Machine-learning estimates, not calculations

Task: estimate the ML-predicted r2SCAN+rVV10 result for the PaAs(100)/cubic CdS(110) interface (remark: this method failed a lab check: work of separation).
Answer: work of separation 1.17 J/m²

Task: estimate the ML-predicted r2SCAN+rVV10 result for the Al(100)/ThTe(110) interface.
Answer: work of separation 1.66 J/m²

Task: estimate the ML-predicted r2SCAN+rVV10 result for the Ag₂BaS₂(0001)/TlErS₂(0001) interface.
Answer: work of separation 0.36 J/m²

Task: estimate the ML-predicted r2SCAN+rVV10 result for the CaCl₂(110)/BaF₂(110) interface.
Answer: work of separation 0.43 J/m²

Task: estimate the ML-predicted r2SCAN+rVV10 result for the LaMg₂(100)/InAs(100) interface (remark: this method failed a lab check: work of separation).
Answer: work of separation 2.77 J/m²

Task: estimate the ML-predicted r2SCAN+rVV10 result for the Nb₂AlC(0001)/SrHg(111) interface.
Answer: work of separation 2.26 J/m²

Q: What does ML-predicted r2SCAN+rVV10 give for the GaAs(110)/ZnAl₂O₄(110) interface?
A: The work of separation is 1.21 J/m².

Q: What does ML-predicted r2SCAN+rVV10 give for the Ti₅Te₄(110)/MgSc₂S₄(110) interface (remark: this method failed a lab check: work of separation)?
A: The work of separation is 0.46 J/m².

Task: estimate the ML-predicted r2SCAN+rVV10 result for Zn(0001) on LaAlO3(11−20) (rhombohedral perovskite structure) (remark: this method failed a lab check: a work of adhesion's change between two substrates).
Answer: work of separation 0.79 J/m²

Task: estimate the ML-predicted r2SCAN+rVV10 result for the Ti₆O(0001)/PdCu₃(100) interface.
Answer: work of separation 4.75 J/m²

Q: What does ML-predicted r2SCAN+rVV10 give for the Sc₂Se₃(001)/MgSc₂S₄(110) interface?
A: The work of separation is 0.83 J/m².

Task: estimate the ML-predicted r2SCAN+rVV10 result for the TiTe₂(0001)/TlI(001) interface (remark: this method failed a lab check: work of separation).
Answer: work of separation 0.28 J/m²